{"formula": "CaMg2Al2N4", "sg": "Cm", "xc": "ML-r²SCAN", "elastic anisotropy (universal index)": 0.42}
{"formula": "Na3Cu3C2N2O16", "sg": "P21/m", "xc": "ML-r²SCAN", "elastic anisotropy (universal index)": 1.59}
{"formula": "Ca2BiSbO6", "sg": "Fm-3m", "xc": "ML-r²SCAN", "elastic anisotropy (universal index)": 0.62}
{"formula": "Np3Ni3H2O5F7", "sg": "P21/c", "xc": "ML-r²SCAN", "elastic anisotropy (universal index)": 0.42}
{"formula": "Li2Zn2O3", "sg": "P43212", "xc": "ML-r²SCAN", "elastic anisotropy (universal index)": 0.249}
{"formula": "MnAuZn", "sg": "P-62m", "xc": "ML-r²SCAN", "elastic anisotropy (universal index)": 1.19}
{"formula": "Ca2PdGa2", "sg": "Pmm2", "xc": "ML-r²SCAN", "elastic anisotropy (universal index)": 1.16}
{"formula": "Y3Pt2Zn2N3", "sg": "I4/mmm", "xc": "ML-r²SCAN", "elastic anisotropy (universal index)": 0.36}
{"formula": "Bi3BP16", "sg": "Cm", "xc": "ML-r2SCAN+rVV10", "elastic anisotropy (universal index)": 0.95}
{"formula": "Mg4Zn11", "sg": "R3m", "xc": "ML-r²SCAN", "elastic anisotropy (universal index)": 0.212}
{"formula": "ScIrSn5", "sg": "P4/mmm", "xc": "ML-r²SCAN", "elastic anisotropy (universal index)": 1.44}
{"formula": "Ta5As4Si", "sg": "P4/mmm", "xc": "ML-r²SCAN", "elastic anisotropy (universal index)": 1.04}
{"formula": "ordered Ba0.5Ca0.5Sb2", "sg": "Pm", "xc": "ML-r2SCAN+rVV10", "elastic anisotropy (universal index)": 1.10}
{"formula": "La4PtZn12", "sg": "Im-3m", "xc": "ML-r²SCAN", "elastic anisotropy (universal index)": 0.32}
{"formula": "Ta3NbWC4", "sg": "P63/mmc", "xc": "ML-r²SCAN", "elastic anisotropy (universal index)": 0.105}
{"formula": "Hf2Ti2MnFePd2", "sg": "Pm", "xc": "ML-r²SCAN", "elastic anisotropy (universal index)": 0.37}
{"formula": "Y3Cu3WO11", "sg": "P-1", "xc": "ML-r²SCAN", "elastic anisotropy (universal index)": 0.62}
{"formula": "HgZn2MnS4", "sg": "I-42m", "xc": "ML-r²SCAN", "elastic anisotropy (universal index)": 0.87}
{"formula": "Mg3RhPd", "sg": "Cmmm", "xc": "ML-r²SCAN", "elastic anisotropy (universal index)": 0.66}
{"formula": "Zr2CoAs", "sg": "P21/m", "xc": "ML-r²SCAN", "elastic anisotropy (universal index)": 0.45}
{"formula": "Sc3Co3MoP8O31", "sg": "P21", "xc": "ML-r2SCAN+U", "elastic anisotropy (universal index)": 0.49}
{"formula": "Sr4PbSb", "sg": "I41/amd", "xc": "ML-r²SCAN", "elastic anisotropy (universal index)": 0.80}
{"formula": "Sc2Se2Te", "sg": "R-3m", "xc": "ML-r2SCAN+rVV10", "elastic anisotropy (universal index)": 2.24}
{"formula": "SrPt2Au3", "sg": "Imm2", "xc": "ML-r²SCAN", "elastic anisotropy (universal index)": 0.39}
{"formula": "Fe3O2(AsO3)", "sg": "P2/m", "xc": "ML-r2SCAN+U", "elastic anisotropy (universal index)": 0.64}
{"formula": "Mn6Zn2As4Ir3Au6", "sg": "R3m", "xc": "ML-r2SCAN+rVV10", "elastic anisotropy (universal index)": 2.14}
{"formula": "Y2AgPdSe7", "sg": "P4/nmm", "xc": "ML-r²SCAN", "elastic anisotropy (universal index)": 0.47}
{"formula": "Sr4As2P", "sg": "I-42d", "xc": "ML-r2SCAN+rVV10", "elastic anisotropy (universal index)": 0.54}
{"formula": "Ba2K2Bi2O", "sg": "R-3", "xc": "ML-r2SCAN+rVV10", "elastic anisotropy (universal index)": 0.47}
{"formula": "Ga2GeV12S24", "sg": "Imm2", "xc": "ML-r²SCAN", "elastic anisotropy (universal index)": 0.103}
{"formula": "Zr2TiAg", "sg": "Ama2", "xc": "ML-r²SCAN", "elastic anisotropy (universal index)": 0.31}
{"formula": "SO3", "sg": "P6/mmm", "xc": "ML-r²SCAN", "elastic anisotropy (universal index)": 5.1}